Properties predicted by machine learning for materials that may not exist (not calculations):

According to ML-r²SCAN with HSE06 band edges, substitutional calcium on the rubidium site in rubidium magnesium trifluoride (RbMgF3) [P63/mmc] (in the growth that favours it most) (remark: further charges may be stable) has a midgap formation energy of -1.3 eV.
At the ML-r²SCAN with HSE06 band edges level, substitutional platinum on the cadmium site in Cd2AuGaTe4 [I-42m] (in the growth that favours it most) (remark: further charges may be stable) shows a midgap formation energy of 1.7 eV.
At the ML model of the study of a defect (r²SCAN+rVV10, against HSE06's band edges) level, interstitial H in CdBeTe2 [I-42d] (remark: further charges may be stable) shows a defect formation energy for a midgap Fermi level, minimized over the allowed atomic chemical potentials of 1.7 eV.
At the ML-r²SCAN with HSE06 band edges level, a tellurium-on-germanium antisite in HfGeTe4 [Cmc21] (in the growth that favours it most) (remark: further charges may be stable) shows a midgap formation energy of 1.0 eV.
At the ML model of the study of a defect (r²SCAN, against HSE06's band edges, with one trapped carrier's self-interaction removed) level, Pr on Ac's site in Ac2O2(O2) [C2/m] (remark: further charges may be stable) shows a defect formation energy for a midgap Fermi level, minimized over the allowed atomic chemical potentials of -0.2 eV.
According to an ML model of the study of a defect (r²SCAN+rVV10, against HSE06's band edges), phosphorus at an interstitial site in InGeSe3 [P-31m] (remark: further charges may be stable) has a defect formation energy for a midgap Fermi level, minimized over the allowed atomic chemical potentials of 1.6 eV.
According to ML-r²SCAN with HSE06 band edges, an osmium-on-oxygen antisite in Ca2Si18Os2O41 [I222] (in the growth that favours it most) (remark: further charges may be stable) has a midgap formation energy of 5.0 eV.
At the ML model of the study of a defect (r²SCAN, against HSE06's band edges) level, carbon at an interstitial site in Cd4SeS3 [Pmn21] (remark: further charges may be stable) shows a defect formation energy for a midgap Fermi level, minimized over the allowed atomic chemical potentials of 4.5 eV.